Rough figures, taken from calculations and perturbed at random.

Estimated trap level Et − Ev (0/-1) for a Ti–C defect pair (Ti_Al–C_O) in alpha-Al2O3 (R-3c, rhombohedral) (approximate r2SCAN): 2.98 eV.
Turning to monolayer MoSSe (Se side down) on Fe(100) (remark: this method failed a lab check: a barrier's change between two contacts, against spectra), the approximate r2SCAN+rVV10 with HSE06 band edges ΦBn amounts to 0.6 eV.
Our approximate HSE06 estimate of the trap level Et − Ev (0/-1) for N on O's site next to Si on Ge's site in rutile GeO2 (P42/mnm) is about 2.36 eV.
Property: binding energy of the complex for Sc_Hf′ + W_Hf^{••} -> (Sc_Hf-W_Hf)^{•} (positive if bound); system: Sc on Hf's site next to W on Hf's site in monoclinic HfO2 (P21/c); approximate HSE06 value: about 0.16 eV.
Approximate HSE06+SOC | B for Si in plane 3 (site 2, with 2 Ge and 2 Si as neighbours) at a contact of amorphous Ti0.62(Si,Ge)0.38 on Si0.5Ge0.5, sample 1 | ΦBn shift | about 0.54 eV
Evaluating the binding energy of the complex for F_O^{•} + Hf_Ge^{×} -> (F_O-Hf_Ge)^{•} (positive if bound) for a Hf–F defect pair (Hf_Ge–F_O) in alpha-quartz GeO2 (P3121, trigonal) with approximate HSE06 gives about 0.55 eV.
The approximate r2SCAN value of the interface segregation energy E_seg with respect to bulk Ge for substitutional Tl on Ge or Si sites at the Si0.5Ge0.5/Ge(001) interface (0.78×10¹⁴ per cm²) (remark: the alloy is an ordered stand-in) is about 0.05 eV.
This section concerns a Hf–C defect pair (Hf_Al–C_Al) in sapphire (Al2O3) (remark: C_Al–Hf_Al(-2) has rearranged away from the named sites; C_Al–Hf_Al(-3) has rearranged away from the named sites; the host may rearrange around C_Al–Hf_Al(-3)), whose trap depth Ec − Et (-2/-3) in approximate HSE06 is 2.2 eV.
Approximate HSE06 puts the binding energy of the complex for neutral defects (positive if bound) for Ti on Hf's site next to interstitial N in monoclinic HfO2 (P21/c) (remark: Ti_Hf–N_i can rearrange into a lower defect; N_i can rearrange into a lower defect) at 0.4 eV.
The short answer is that the approximate HSE06 metastable trap depth Ec − Et (+2/+1) for a H–H defect pair (H_i–H_i) in monoclinic HfZrO4 (Pc, monoclinic, an ordered alloy) is about -0.2 eV.
The value we adopt for the approximate HSE06 trap level Et − Ev (-1/-2) of Si on Al's site in alpha-Al2O3 (R-3c) (remark: some electrons of Si_Al(-2) may be the host's own) is 7.8 eV.
The approximate r2SCAN functional places the work of separation with slabs frozen at the interface geometry for an Al3Ta/a-Al2O3 gate stack (remark: a learned potential made the glass) at about 1.4 J/m^2.
Based on approximate HSE06, the binding energy of the complex for EF at the VBM (positive if bound) for an O–Li defect pair (O_N–Li_Al) in AlN is estimated at 0.55 eV.
In the case of MoSeTe/HfS2 bilayer (remark: unreliable, as it has next to no gap; this method failed a lab check: barrier for holes), the VBO (HfS2 − MoSeTe) from approximate r2SCAN+rVV10 with HSE06 band edges is about -1.4 eV.
The approximate r2SCAN prediction for the upper bound on the migration barrier in the (1 0 0) plane of Fe interstitial migration in orthorhombic Si2N2O (Cmc21, orthorhombic, orthorhombic, q = 0, unpaired electrons: 2) is about 2.2 eV.
The approximate HSE06 functional places the energy to transfer the dopant from the Si0.5Ge0.5 interior to the interface for N_Ge or N_Si at the Si0.5Ge0.5/Si(111) interface (1.95×10¹⁴ per cm²) (remark: another sort of site lies lower; the alloy is an ordered stand-in) at about -0.30 eV.
